Task: estimate the ML-DFT (r2SCAN) result for SrIn2Se4 [R-3].
Answer: ε_s 10.8

Task: estimate the ML-r2SCAN+rVV10 result for P4₂/mnm SnO₂(110) on F4̄3m ZnS(110) (remark: this method failed a lab check).
Answer: W_sep 0.81 J m⁻²

Q: What does ML-r2SCAN+rVV10 give for amorphous Si–Al–O–N (22.2 at.% Si, 17.4 at.% Al, 40.5 at.% O and 19.9 at.% N) (remark: a learned potential made the glass)?
A: The formation energy E_f is -2.36 eV atom⁻¹.

Task: estimate the ML-DFT (r2SCAN) result for the (011) surface of CaAg2WS4 [Pma2] (from the bulk band edges).
Answer: VBM depth below vacuum 4.95 eV

Q: What does ML-HSE06 on a learned potential's paths give for Zn migration by the vacancy mechanism in Zn4Se3O [P-43m] (charge: 2, path: the easiest)?
A: The activation energy for migration is 0.84 eV.

Q: What does ML-r2SCAN+rVV10 give for amorphous Ge19Ga23S58 (remark: a learned potential made the glass)?
A: The Young's modulus is 35.5 GPa.

Task: estimate the ML-DFT (r2SCAN) result for an isolated Ni impurity in hexagonal Zr [P6₃/mmc, #194].
Answer: solution energy relative to the elemental solute 0.60 eV

Task: estimate the ML-r2SCAN+rVV10 with HSE06 band edges result for R3̄m MgAl₂Se₄(0001) contacted by C2/m NbSb₂(201̄), fit 2 (remark: this method failed a lab check).
Answer: electron barrier height 1.27 eV